# Machine-learning estimates for materials that may not exist (not first-principles results)

ML-HSE gives GaAsSe (Pnma) an estimated band gap of 1.73 eV.

ML-r2SCAN+rVV10 gives C24H22SeNO3 (P1) a hole mass of 10.6 m_e.

ML-r²SCAN predicts that amorphous aluminum strontium bismuth oxide (Al₀.₆₈Sr₀.₁₇Bi₀.₁₅O₁.₄₁₅) (remark: a learned potential made the glass) has a static dielectric constant of 11.1.

ML-r2SCAN+D3 predicts that amorphous Si0.33Se0.31As0.23Te0.13 (remark: a learned potential made the glass) has a formation energy of -0.13 eV/atom.